{"compound": "ZrO₂ (001) [P4₂/nmc] on BeTe (110) [F-43m]", "method": "ML-r2SCAN+rVV10", "remark": "this method failed a lab check", "separation work [J/m2]": 0.93}
{"compound": "Ag2CdSiTeS3", "space_group": "Cm", "system": "(010) surface", "method": "ML-r2SCAN meta-GGA", "surface energy [J/m2]": 0.38}
{"compound": "C4H10N10O8V2Zn3", "space_group": "C2/c", "method": "ML-r2SCAN+rVV10", "hole effective mass m_p* [m_e]": 9.6}
{"compound": "non-crystalline (Ta₂O₅)₀.₄₉₃(HfO₂)₀.₅₀₇", "method": "ML-r2SCAN+rVV10", "remark": "a learned potential made the glass", "material density [g/cm3]": 8.16}
{"compound": "ZnₓCd₁₋ₓSe (x = 0.5625)–Zn₀.₇₅Mg₀.₂₅S₀.₅Se₀.₅ heterointerface, pseudomorphic on Ge(110)", "method": "ML-HSE06 with spin–orbit coupling", "remark": "this method failed a lab check", "ΔE_c (second layer relative to the first layer) [eV]": 0.45}
{"compound": "LiZnSb", "space_group": "P63mc", "system": "(10-10) surface, from the bulk band edges", "method": "ML-r2SCAN meta-GGA", "ionization potential (IP) [eV]": 3.08}
{"compound": "GaAl₈", "space_group": "R-3m", "system": "(01-18) facet", "method": "ML-BEEF-vdW, on RPBE's structures", "ΔE_ads of H* (DFT, BEEF-vdW) [eV]": 0.11}
{"compound": "Zr4CoAg", "space_group": "P4/mcc", "method": "ML-r2SCAN meta-GGA", "estimated E_gap [eV]": 0.00}